AlSb(111)B [F-43m]/CdTe(110) [F-43m] by ML-r2SCAN+rVV10 → interface dipole 0.27 eV
As2O5(100) [P212121]/NiO(100) [Fm-3m] by ML-r2SCAN+rVV10 → interface dipole 1.75 eV
Fm-3m TmN(100) on R-3m Bi2Te2S(0001) by ML-r2SCAN+rVV10 → interface dipole -0.61 eV
Mg(0001) [P63/mmc]/ZnO(10-10) [P63mc] by ML-r2SCAN+rVV10 → interface dipole -0.60 eV
Na3OCl(100) [Pm-3m]/AlInN2(100) [Pmc21] [wurtzite (11-20)] by ML-r2SCAN+rVV10 → interface dipole -2.41 eV
F-43m ZnS(110) on Pnma LaScO3(100) by ML-r2SCAN+rVV10 → interface dipole 1.48 eV
P41212 SiO2(001) on P-3m1 CaMg2Sb2(0001), fit 2 by ML-r2SCAN+rVV10 → interface dipole 2.55 eV
Ca3V2O8(201) [C2/m]/CuAlS2(110) [I-42d] by ML-r2SCAN+rVV10 → interface dipole -1.67 eV
Pd(100) [Fm-3m]/Ag3AsSe3(11-20) [R3c] by ML-r2SCAN+rVV10 → interface dipole 0.24 eV
Ta2Ni(110) [I4/mcm]/Ba2MgMoO6(001) [I4/m], lattice match 2 by ML-r2SCAN+rVV10 → interface dipole 1.08 eV
Co(0001) [P63/mmc]/ScPO4(100) [I41/amd] by ML-r2SCAN+rVV10 → interface dipole 0.46 eV
Si3N4(0001) [P63/m]/PbTiO3(100) [P4mm] by ML-r2SCAN+rVV10 → interface dipole 1.87 eV
Fm-3m Ir2P(100) on Ibam SiSe2(010) by ML-r2SCAN+rVV10 → interface dipole 0.29 eV
TaAs2(20-1) [C2/m]/SrGa4O7(100) [C2/c], lattice match 2 by ML-r2SCAN+rVV10 → interface dipole 0.09 eV
P63/mmc GaS(0001) on P-3m1 CaCd2As2(0001) by ML-r2SCAN+rVV10 → interface dipole -0.16 eV
GaN(111)A [F-43m]/MgMoN2(10-12) [P63/mmc] by ML-r2SCAN+rVV10 → interface dipole 0.35 eV
PtGeSe(010) [Pca21]/Li3TaO4(001) [C2/c] by ML-r2SCAN+rVV10 → interface dipole 0.07 eV
Ga(100) [Cmce]/LaSF(001) [P4/nmm], lattice match 2 by ML-r2SCAN+rVV10 → interface dipole -0.13 eV
SrTe(100) [Fm-3m]/InGaSb2(100) [P-4m2] [zincblende (110)] by ML-r2SCAN+rVV10 → interface dipole -0.81 eV
ZnRh2O4(111) [Fd-3m]/CdTe(110) [F-43m] by ML-r2SCAN+rVV10 → interface dipole -0.47 eV
SrAl4O7(001) [C2/c]/BaTiO3(010) [Amm2] by ML-r2SCAN+rVV10 → interface dipole 0.61 eV
AlN(11-20) [P63mc]/ZnIn2Te4(100) [I-4] by ML-r2SCAN+rVV10 → interface dipole -0.01 eV
Mg2Sn(110) [Fm-3m]/Sr3Sn2O7(100) [Cmcm] by ML-r2SCAN+rVV10 → interface dipole 2.74 eV
CaSe(100) [Fm-3m]/LiNbO2(0001) [P63/mmc] by ML-r2SCAN+rVV10 → interface dipole 1.11 eV